| Formula | Symmetry | System | Functional | Remark | Result |
|---|---|---|---|---|---|
| Ti2B | P-6m2 | (0001) surface | an ML model of the study of adsorption in HSE06+D4 (starting from r²SCAN's structures) | - | adsorption energy ΔE_O calculated with HSE06+D4 -3.79 eV |
| LuNiAl₂ | No. 63 | - | ML-r2SCAN | - | ΔEf -0.68 eV atom⁻¹ |
| MnHf₂TaN₅ | No. 1 | - | ML-r2SCAN | - | bulk modulus B 215 GPa |
| YbH₂P₂O₇ | No. 15 | - | ML-r2SCAN | - | bulk modulus B 57 GPa |
| ZnAl₂N₂ | No. 1 | (1 1̄ 3) face | ML-r2SCAN | - | WF 3.92 eV |
| Hf₂Ti₄Cr₃P₂O₂₃ | No. 169 | - | ML-r²SCAN+U | - | effective mass of electrons 15.2 m_0 |
| CaZnSiO₄ | No. 62 | (0 1 1) face | ML-r2SCAN | - | ionization energy 5.43 eV |
| Sr₂Ca₂ZrTiO₈ | No. 14 | vacancy-mediated Sr self-diffusion, ion charge: 2, path: the easiest | ML-HSE06 on a learned potential's paths | - | migration barrier 2.64 eV |
| Mo₂S₅ | No. 12 | - | ML-HSE06 | - | estimated band-gap energy 1.14 eV |
| amorphous Si77H23 oxynitride with 62% N | - | - | ML-r²SCAN+rVV10 | a learned potential made the glass | mass density 2.83 g cm⁻³ |
| K₃LuP₂ | No. 72 | at a temperature of 300 K | ML-r2SCAN | - | isotopically pure lattice thermal conductivity 1.18 W/(m K) |
| alpha-Ge₃N₄ | - | Ga_{Ge} center | ML-r²SCAN with HSE06 band edges | further charges may be stable | E(0/−1) - E_VBM 1.01 eV |
| melt-quenched amorphous Sr-Si-O-N (cation ratio Sr:Si = 54:46, N/(N+O) = 0.24) | - | - | ML-r2SCAN | a learned potential made the glass | ΔE_form -2.68 eV atom⁻¹ |
| GeH7BrCuN2O6 | Pnma | - | ML-r²SCAN+rVV10 | - | bulk modulus B 34.5 GPa |
| MoSe₂ monolayer/a-Al₂S₃ interface | - | - | ML-r²SCAN with hybrid band edges | a learned potential made the glass; this method failed a lab check | electron barrier height 1.27 eV |
| C₁₅H₁₃BrO₃Se | No. 82 | - | ML-r²SCAN+rVV10 | - | valence-band hole effective mass 9.8 m_0 |
| Cs₁₂La₃GdBr₂₄ | No. 127 | - | ML-r²SCAN+rVV10 | - | effective mass of electrons 32 m_0 |
| cubic ZrO₂(110)/cubic TiIr₃(100) junction | - | - | ML-r²SCAN+rVV10 | this method failed a lab check | interface separation energy 2.70 J/m2 |
| KTaO3/SrSnO3 on PrScO3(001) | - | - | an ML model of a dielectric-dependent hybrid with spin–orbit coupling | this method failed a lab check | conduction band offset Ec(SrSnO₃) − Ec(KTaO₃) 0.17 eV |
| Ce₄AsSe₃ | No. 139 | - | ML-r²SCAN+rVV10 | - | bulk modulus B 69 GPa |
| Fe₂B₂MoIr | No. 127 | - | ML-r2SCAN | - | estimated band-gap energy 0.00 eV |
| HfIn₂SiSn₃O₁₃ | No. 71 | at a temperature of 300 K | ML-r2SCAN | - | isotopically pure lattice thermal conductivity 10.5 W/(m K) |
| RbCoO₂ | No. 166 | - | ML-r²SCAN+U | - | ΔEf -1.27 eV atom⁻¹ |
| melt-quenched amorphous Sb–Te–S (38 at.% Sb, 38 at.% Te and 24 at.% S) | - | - | ML-r²SCAN+rVV10 | a learned potential made the glass | Young's modulus E 20.6 GPa |